{"compound": "Cd1 In2 P4 Sn1", "space_group": "I-4, No. 82", "method": "ML-r2SCAN+rVV10", "effective mass of electrons [m0]": 0.079}
{"compound": "ZrSi2(111)/Zr(0001) interface", "method": "ML-r2SCAN+rVV10", "remark": "this method failed a lab check", "interfacial cleavage energy [J/m²]": 3.63}
{"compound": "tetragonal Si3Ge(112) [diamond structure (110)] on a cubic CdTe(111)B substrate, coincidence cell 2", "method": "ML-r2SCAN+rVV10", "remark": "this method failed a lab check", "work of separation (WoS) [J/m²]": 1.13}
{"compound": "amorphous Hf0.6La0.4O1.8 on 4H-SiC", "method": "ML-r2SCAN with hybrid band edges", "remark": "a learned potential made the glass; this method failed a lab check", "conduction band discontinuity ΔEc (positive if higher in the insulator) [eV]": 0.61}
{"compound": "Na2CuTaO4", "space_group": "P-42m", "method": "ML-r²SCAN", "G-modulus [GPa]": 16.1}
{"compound": "FrNa2YCl6", "space_group": "R3", "method": "ML-r2SCAN+rVV10", "hole effective mass mh* [m0]": 10.6}
{"compound": "a-Si0.4Al0.38Ta0.22O1.28N0.43", "method": "an ML model of a learned potential", "density [g/cc]": 4.08}
{"compound": "In1 S5 Ta1 Tl2", "space_group": "R3m, No. 160", "system": "tantalum vacancy (V_Ta), at the defect's most favorable μ limit", "method": "ML-r2SCAN with HSE06 band edges", "remark": "further charges may be stable", "formation energy (EF = Eg/2) [eV]": 1.40}